Machine-learning estimates, not calculations

surrogate r²SCAN+rVV10 predicts that tetragonal Sr2TiO4(001) on a scheelite CaWO4(001) substrate has an ideal work of separation of 0.77 J/m².
surrogate r²SCAN+rVV10 gives tetragonal Hf2Si(211) on a bcc Cr(111) substrate an ideal work of separation of 3.51 J/m².
surrogate r²SCAN+rVV10 predicts that Os(0001) on a Mg-terminated MgB2(0001) substrate (remark: this method has passed no lab check, and failed one on pairs that react) has an ideal work of separation of 3.61 J/m².
surrogate r²SCAN+rVV10 gives C15 ZrW2(110) on a cubic V3Ge(110) substrate an ideal work of separation of 5.88 J/m².
surrogate r²SCAN+rVV10 gives B2 TiTc(110) on a cubic Nb3Pt(110) substrate an ideal work of separation of 4.68 J/m².
surrogate r²SCAN+rVV10 predicts that cubic LaPt2(110) on a rhombohedral SrCN2(01-12) substrate (remark: this method failed a lab check: work of separation) has an ideal work of separation of 1.1 J/m².
surrogate r²SCAN+rVV10 gives Pm-3m MgAg(111) on I4mm BaSrTi2O6(110) [perovskite (100)] (remark: this method failed a lab check: work of separation) an ideal work of separation of 1.77 J/m².
surrogate r²SCAN+rVV10 predicts that fcc Pt(110) on a trigonal SiO2(01-11) substrate (remark: this method failed a lab check: work of separation) has an ideal work of separation of 1.41 J/m².
surrogate r²SCAN+rVV10 predicts that cubic KTaO3(110) on a sulvanite-type Cu3TaTe4(100) substrate has an ideal work of separation of 0.62 J/m².
surrogate r²SCAN+rVV10 predicts that cubic LaMg2(110) on an orthorhombic Pt2Ge3(100) substrate has an ideal work of separation of 3.01 J/m².
surrogate r²SCAN+rVV10 predicts that CuPd(110) on an OsO2(110) substrate (remark: this method has passed no lab check, and failed one on pairs that react) has an ideal work of separation of 1.87 J/m².
surrogate r²SCAN+rVV10 gives cubic CsHgF3(100) on a cubic KZnF3(100) substrate an ideal work of separation of 0.75 J/m².